# Neural-network predictions (not simulated directly)

Task: estimate the ML-r²SCAN+rVV10 result for Li2BeC6H3 [P-3c1, trigonal].
Answer: incompressibility 91 GPa

Task: estimate the ML-HSE06 result for Mg2Sr3O2N2 [R-3m, rhombohedral].
Answer: ε(0) 17.3

Q: What does ML-r2SCAN give for the (100) surface of WMoN [P4/nmm]?
A: The ΔE_O* (r2SCAN) is -1.76 eV.

Q: What does ML-HSE06 give for Ce3AgGeS7 [P63]?
A: The CBM effective mass is 12.4 m0.